Machine-learning estimates, not calculations

1. cubic Na$_{2}$Se(111)/tetragonal LaOF(100) junction: ML-estimated r2SCAN+rVV10 work of separation (WoS) 0.81 J/m^2
2. Fm-3m TaC(100) on P63/mmc RhTe(10-11): ML-estimated r2SCAN+rVV10 work of separation (WoS) 1.73 J/m^2
3. Fddd TiSi2(001) on I4/mmm Ba2ZnN2(001): ML-estimated r2SCAN+rVV10 (remark: this method failed a lab check: work of separation) work of separation (WoS) 1.45 J/m^2
4. hexagonal CuAlO$_{2}$(10$\bar{1}$0)/orthorhombic RuP$_{2}$(101) junction: ML-estimated r2SCAN+rVV10 work of separation (WoS) 1.06 J/m^2
5. PtSi(011) with a Nb(110) overlayer: ML-estimated r2SCAN+rVV10 (remark: this method has passed no lab check, and failed one on pairs that react) interfacial cleavage energy 3.63 J/m^2
6. cubic Po(100)/cubic NbIr$_{3}$(100) junction: ML-estimated r2SCAN+rVV10 work of separation (WoS) 2.63 J/m^2
7. cubic Ni$_{3}$Ge(111)/cubic GaSb(110) junction: ML-estimated r2SCAN+rVV10 (remark: this method failed a lab check: work of separation) work of separation (WoS) 1.79 J/m^2
8. Cmcm NbB(001) on Pm-3m FeRh(100): ML-estimated r2SCAN+rVV10 work of separation (WoS) 5.28 J/m^2
9. tetragonal CuInS$_{2}$(101)/cubic ZnTe(110) junction: ML-estimated r2SCAN+rVV10 work of separation (WoS) 0.6 J/m^2
10. YSi(111) with a Pb(001) overlayer: ML-estimated r2SCAN+rVV10 (remark: this method has passed no lab check, and failed one on pairs that react) interfacial cleavage energy 1.15 J/m^2
11. orthorhombic SrNbO$_{3}$(010)/hexagonal Tb(10$\bar{1}$0) junction: ML-estimated r2SCAN+rVV10 work of separation (WoS) 2.85 J/m^2
12. orthorhombic NiGe(001)/orthorhombic VB(111) junction: ML-estimated r2SCAN+rVV10 work of separation (WoS) 3.28 J/m^2
13. rhombohedral PtTe(0001)/tetragonal In(110) junction: ML-estimated r2SCAN+rVV10 work of separation (WoS) 0.73 J/m^2
14. rhombohedral Pd$_{20}$Te$_{7}$(01$\bar{1}$2)/tetragonal Pt$_{2}$Si(100) junction: ML-estimated r2SCAN+rVV10 work of separation (WoS) 2.58 J/m^2
15. cubic GaAs(111)B/rhombohedral RbYS$_{2}$(0001) junction: ML-estimated r2SCAN+rVV10 work of separation (WoS) 0.56 J/m^2
16. YF$_{3}$(001) with a TiAl(101) overlayer: ML-estimated r2SCAN+rVV10 (remark: this method failed a lab check: a work of adhesion's change between two substrates) interfacial cleavage energy 0.74 J/m^2